Machine-learning estimates, not calculations

{"compound": "β-Ga2O3", "system": "nearest-neighbour configuration of C on the O sublattice and an extra Co atom between lattice sites", "method": "ML-HSE06", "remark": "shallow levels aren't counted", "+2/+1 charge-state transition energy above the VBM [eV]": 2.48}
{"compound": "zinc-blende GaAs", "space_group": "F-43m", "system": "La in place of one Ga atom next to a Si_Ga substitution", "method": "surrogate HSE06", "fixed-charge binding energy (q = +1) [eV]": 0.13}
{"compound": "Hf0.5Zr0.5O2 in hafnia's polar orthorhombic form, with Hf and Zr in alternate (001) planes", "system": "Al on Hf's site next to K on Hf's site", "method": "ML-HSE06", "remark": "shallow levels aren't counted", "transition level above valence band (-1/-2) [eV]": 1.34}
{"compound": "cubic diamond (C)", "system": "1NN complex of substitutional Sn on the C site with an interstitial K atom", "method": "ML-HSE06", "binding energy (positive if they attract) (Fermi level at the valence band's top) [eV]": -0.07}
{"compound": "2H-WSe2", "space_group": "P63/mmc", "system": "C in place of one Se atom next to a Ca atom occupying a W site", "method": "ML-predicted HSE06", "binding energy of the neutral pair [eV]": 1.18}
{"compound": "silicon", "system": "Li_i defect paired with the S_Si substitutional defect at nearest-neighbour distance", "method": "ML-HSE06", "charge-conserving binding energy for S_Si(0) + Li_i(+1) → S_Si–Li_i(+1) [eV]": 0.69}
{"compound": "Ti", "system": "I_Ti–V_Ti pair, hcp", "method": "ML-estimated r2SCAN", "rate-limiting migration barrier [eV]": 0.85}
{"compound": "bulk 2H-WS2", "system": "As substituting for W in the first coordination shell of substitutional N on the S site", "method": "ML-estimated HSE06", "remark": "shallow levels aren't counted", "-1/-2 ionization level above the VBM [eV]": 0.86}
{"compound": "La2O3", "space_group": "P-3m1", "system": "interstitial Zr atom carrying total charge +4, hexagonal", "method": "ML-HSE06", "hopping barrier for long-range diffusion [eV]": 1.76}
{"compound": "InGaZnO4", "space_group": "P2/m", "system": "complex of Mg on the Ga site and substitutional Si on the Zn sublattice, an ordered alloy", "method": "estimated HSE06", "complex binding energy, Mg_Ga(-1) + Si_Zn(+2) → Mg_Ga–Si_Zn(+1) [eV]": 0.79}
{"compound": "polar orthorhombic HfO2", "system": "C_O-Re_Hf pair", "method": "ML-predicted HSE06", "binding energy with the Fermi level at the conduction band's bottom [eV]": -0.95}
{"compound": "SiGe, ordered as zinc blende (the real alloy is random)", "system": "H at an interstitial site in the first coordination shell of the C interstitial", "method": "ML-predicted HSE06", "pair binding energy for a Fermi level at mid-gap [eV]": 1.63}